Ba4GaTaO8 [Cmmm], at 300 K; ML-r²SCAN; lattice thermal conductivity at a crystallite size of 100 nm 3.1 W m-1 K-1
Cs3VO(SnO3)(O2)2 [Cm], at 300 K; ML-r²SCAN; lattice thermal conductivity at a crystallite size of 100 nm 0.6 W m-1 K-1
BTe [R-3m], at 300 K; ML-r2SCAN+rVV10; lattice thermal conductivity at a crystallite size of 100 nm 24 W m-1 K-1
RbNbOBr4 [C2], at 300 K; ML-r2SCAN+rVV10; lattice thermal conductivity at a crystallite size of 100 nm 1.0 W m-1 K-1
ordered K0.8Li1.2ZnTeS [P3m1], at 300 K; ML-r2SCAN+rVV10; lattice thermal conductivity at a crystallite size of 100 nm 1.5 W m-1 K-1
BaMn2OSe2 [Pmmn], at 300 K; ML-r²SCAN; lattice thermal conductivity at a crystallite size of 100 nm 1.8 W m-1 K-1
CdPO3F [Pnma], at 300 K; ML-r²SCAN; lattice thermal conductivity at a crystallite size of 100 nm 1.3 W m-1 K-1
BiSc2Se4 [P4/nnc], at 300 K; ML-r2SCAN+rVV10; lattice thermal conductivity at a crystallite size of 100 nm 1.5 W m-1 K-1
CuIn2O4 [Fd-3m], at 300 K; ML-r2SCAN+U; lattice thermal conductivity at a crystallite size of 100 nm 4.2 W m-1 K-1
HgAl4O7 [C2/c], at 300 K; ML-r²SCAN; lattice thermal conductivity at a crystallite size of 100 nm 4.1 W m-1 K-1
TiSi3Hg4O12 [Cmm2], at 300 K; ML-r2SCAN+U; lattice thermal conductivity at a crystallite size of 100 nm 1.1 W m-1 K-1
YHMo2O8 [I-4], at 300 K; ML-r²SCAN; lattice thermal conductivity at a crystallite size of 100 nm 2.5 W m-1 K-1